Estimates for ideal, clean interfaces

When a Zr(10-11)/TiO2(100) (P4_2/mnm) junction is calculated with ML-predicted r2SCAN+rVV10 (remark: this method failed a lab check: work of separation), the work of separation is 3.01 J m⁻².
We ran ML-predicted r2SCAN+rVV10 on a RbN3(001)/LiF(100) junction and found that its work of separation is 0.18 J m⁻².
We ran ML-predicted r2SCAN+rVV10 on a LaRh2(111)/trigonal SiO2(10-10) junction (remark: this method failed a lab check: work of separation) and found that its work of separation is 3.03 J m⁻².
We ran ML-predicted r2SCAN+rVV10 on I4/mcm Ta2Ni(110) on P63/mmc Sr(0001) and found that its work of separation is 2.26 J m⁻².
We ran ML-predicted r2SCAN+rVV10 on an Ir2Si(010)/Ir(110) junction and found that its work of separation is 5.13 J m⁻².
When R-3c GaF3(01-12) on Pnma CaSnO3(010) is calculated with ML-predicted r2SCAN+rVV10, the work of separation is 0.79 J m⁻².
We ran ML-predicted r2SCAN+rVV10 on a Hf2S(0001)/ZrSi(001) junction and found that its work of separation is 3.27 J m⁻².
We ran ML-predicted r2SCAN+rVV10 on a Nb3S4(11-20)/GaAs(110) junction (remark: this method failed a lab check: work of separation) and found that its work of separation is 0.42 J m⁻².
We ran ML-predicted r2SCAN+rVV10 on Fm-3m PbTe(100) on I-42d AgGaTe2(110) and found that its work of separation is 0.43 J m⁻².
When a Co2FeGa(111)/TaSe3(10-1) junction is calculated with ML-predicted r2SCAN+rVV10, the work of separation is 1.63 J m⁻².
We ran ML-predicted r2SCAN+rVV10 on a ScPd3(110)/SrCu2O2(100) junction (remark: this method failed a lab check: work of separation) and found that its work of separation is 2.03 J m⁻².
We ran ML-predicted r2SCAN+rVV10 on a LaPt2(111)/Pb(111) junction and found that its work of separation is 1.93 J m⁻².
When a Pt3Si(11-1)/PdF4(010) junction is calculated with ML-predicted r2SCAN+rVV10 (remark: this method failed a lab check: work of separation), the work of separation is 3.39 J m⁻².
When I-4 ZnIn2Se4(100) on P4mm BaTiO3(100) is calculated with ML-predicted r2SCAN+rVV10, the work of separation is 0.32 J m⁻².
When a BaO(100)/HgCdTe2(100) [zincblende (110)] junction is calculated with ML-predicted r2SCAN+rVV10, the work of separation is 0.5 J m⁻².
When a CrGeTe3(0001)/Cs2GeF6(111) junction is calculated with ML-predicted r2SCAN+rVV10, the work of separation is 0.18 J m⁻².
When a CuAu3(110)/YScO3(100) junction is calculated with ML-predicted r2SCAN+rVV10 (remark: this method failed a lab check: work of separation), the work of separation is 1.5 J m⁻².
We ran ML-predicted r2SCAN+rVV10 on a NbP(101)/KDyS2(10-14) junction (remark: this method failed a lab check: work of separation) and found that its work of separation is 0.98 J m⁻².
When a SnO2(110)/Ge(110) junction is calculated with ML-predicted r2SCAN+rVV10, the work of separation is 1.83 J m⁻².
We ran ML-predicted r2SCAN+rVV10 on an Ag(111)/SiSe2(110) junction (remark: this method failed a lab check: work of separation) and found that its work of separation is 0.39 J m⁻².
We ran ML-predicted r2SCAN+rVV10 on a TiSb2(112)/Sc2O2S(0001) junction (remark: this method failed a lab check: work of separation) and found that its work of separation is 0.55 J m⁻².
We ran ML-predicted r2SCAN+rVV10 on P63/mmc Pt2B(10-10) on P63/mmc ZrNi3(10-10) and found that its work of separation is 4.24 J m⁻².
When P63/mmc PdTe(10-10) on Pnma GeS(100) is calculated with ML-predicted r2SCAN+rVV10 (remark: this method failed a lab check: work of separation), the work of separation is 0.34 J m⁻².
We ran ML-predicted r2SCAN+rVV10 on a WC(10-10)/In(101) junction and found that its work of separation is 1.86 J m⁻².